Machine-learning estimates for known or invented materials:

LaSm₂GaTc₃ (No. 111) | ML-r²SCAN | plasma frequency 2.55 eV
UPt2SiC (Cmcm) | ML-r²SCAN | plasma frequency 2.14 eV
BaCaGa10 (Pmmm) | ML-r²SCAN | plasma frequency 5.65 eV
Er₃In₂Ni₄Bi (No. 65) | ML-r²SCAN | plasma frequency 3.45 eV
Ba₂Hf₄Ga₁₅Co₉ (No. 127) | ML-r²SCAN | plasma frequency 1.91 eV
PtSnSb (No. 216) | ML-r²SCAN | plasma frequency 5.93 eV
Ti2MnZnGaNi6 (P1) | ML-r²SCAN | plasma frequency 2.71 eV
ScRh₄Zn₃ (No. 139) | ML-r²SCAN | plasma frequency 5.08 eV
Ni₂Rh₂Ag₇ (No. 44) | ML-r²SCAN | plasma frequency 4.06 eV
YScIr₂ (No. 123) | ML-r²SCAN | plasma frequency 4.98 eV
YScNi₂Si₄ (No. 38) | ML-r²SCAN | plasma frequency 4.61 eV
Ca₂Si₂NiBIr (No. 6) | ML-r²SCAN | plasma frequency 3.55 eV
Mg4In5Rh (P4/mmm) | ML-r²SCAN | plasma frequency 6.59 eV
Zr₂Sc₃Ga₄ (No. 14) | ML-r²SCAN | plasma frequency 1.77 eV
MnPdPtAl (No. 216) | ML-r2SCAN, from the Fermi surface | mean intraband plasma frequency 6.91 eV
Y₆Pd₁₃Al₄ (No. 87) | ML-r²SCAN | plasma frequency 3.05 eV
YRuIr₂B (No. 164) | ML-r²SCAN | plasma frequency 3.90 eV
Ca₃Ag₂As₄ (No. 12) | ML-r²SCAN | plasma frequency 1.75 eV
Mg₄PdAg (No. 123) | ML-r²SCAN | plasma energy ħω_p (r2SCAN) 6.91 eV
NiPt₂Cd (No. 123) | ML-r²SCAN | plasma frequency 5.91 eV
PtSn₂ (No. 14) | ML-r²SCAN | plasma frequency 4.71 eV
SrAuZn11 (C2/m) | ML-r²SCAN | plasma frequency 5.81 eV
Hf₆Ti₆NiRu₁₀Rh (No. 115) | ML-r²SCAN | plasma frequency 3.75 eV
Sc4CuGa3 (Pmm2) | ML-r²SCAN | plasma frequency 3.21 eV